# ML estimates for known or invented materials (not calculations)

Task: estimate the ML-r2SCAN result for an amorphous SiO<sub>2</sub>/HfO<sub>2</sub> stack with an oxide layer whose cations are 50% radium and 50% scandium at a combined areal density of 10.9×10¹⁴ cm⁻² (remark: a learned potential made the glass; this method failed a lab check; the HfO2 is largely crystalline).
Answer: threshold shift -0.70 V

Q: What does ML-r2SCAN give for a stack with a mixed oxide of strontium (75%) and zirconium (25%) between amorphous SiO<sub>2</sub> and amorphous HfO<sub>2</sub> (remark: a learned potential made the glass; this method failed a lab check; the HfO2 is largely crystalline)?
A: The threshold shift is -0.95 V.

Task: estimate the ML-r2SCAN result for amorphous SiO2/HfO2 with an oxide layer of 75% Gd and 25% Ti (remark: a learned potential made the glass; this method failed a lab check; the HfO2 is largely crystalline).
Answer: threshold shift -0.32 V

Task: estimate the ML-r2SCAN result for amorphous SiO2/HfO2 with an oxide layer of Pb, at 10.9×10¹⁴ cations/cm² (remark: a learned potential made the glass; this method failed a lab check; the HfO2 is largely crystalline).
Answer: threshold shift -0.91 V